Crystal  Functional  Remark  Predicted optical band gap (Tauc) [eV]
amorphous Sb53Se27S20  ML-r²SCAN with HSE06's shift  a learned potential made the glass; this method failed a lab check  0.83
non-crystalline Ge–S (14 at.% Ge and 86 at.% S)  ML-r²SCAN with HSE06's shift  a learned potential made the glass; this method failed a lab check  2.45
non-crystalline Ag–Si–Se (24 at.% Ag, 26 at.% Si and 50 at.% Se)  ML-r²SCAN with HSE06's shift  a learned potential made the glass; this method failed a lab check  1.61
non-crystalline Hf0.66Mg0.34Ox  ML-r²SCAN with HSE06's shift  a learned potential made the glass; this method failed a lab check  5.59
amorphous Al88B8Ca4 oxide  ML-r²SCAN with HSE06's shift  a learned potential made the glass; this method failed a lab check  5.69
amorphous Sb8Se38S54  ML-r²SCAN with HSE06's shift  a learned potential made the glass; this method failed a lab check  1.70
non-crystalline Sb–Te–Se–S (13 at.% Sb, 27 at.% Te, 19 at.% Se and 41 at.% S)  ML-r²SCAN with HSE06's shift  a learned potential made the glass; this method failed a lab check  0.96
non-crystalline Sn–Te–S (8 at.% Sn, 83 at.% Te and 9 at.% S)  ML-r²SCAN with HSE06's shift  a learned potential made the glass; this method failed a lab check  0.38
non-crystalline Ge–Si–Se (32 at.% Ge, 35 at.% Si and 33 at.% Se)  ML-r²SCAN with HSE06's shift  a learned potential made the glass; this method failed a lab check  1.05
non-crystalline YSiOx (Y:Si = 84:16)  ML-r²SCAN with HSE06's shift  a learned potential made the glass; this method failed a lab check  5.50
non-crystalline Ca0.4Ta0.32Hf0.28Ox  ML-r²SCAN with HSE06's shift  a learned potential made the glass; this method failed a lab check  5.16
non-crystalline Ta0.65Si0.26Hf0.09Ox  ML-r²SCAN with HSE06's shift  a learned potential made the glass; this method failed a lab check  4.89
non-crystalline P0.52In0.27W0.21Ox  ML-r²SCAN with HSE06's shift  a learned potential made the glass; this method failed a lab check  4.44
non-crystalline Ge–Sb–Se (17 at.% Ge, 19 at.% Sb and 64 at.% Se)  ML-r²SCAN with HSE06's shift  a learned potential made the glass; this method failed a lab check  1.66
non-crystalline SiTiOx (Si:Ti = 63:37)  ML-r²SCAN with HSE06's shift  a learned potential made the glass; this method failed a lab check  4.72
non-crystalline germanium lanthanum oxynitride (Ge0.74La0.26O1.454N0.277)  ML-r²SCAN with HSE06's shift  a learned potential made the glass; this method failed a lab check  4.09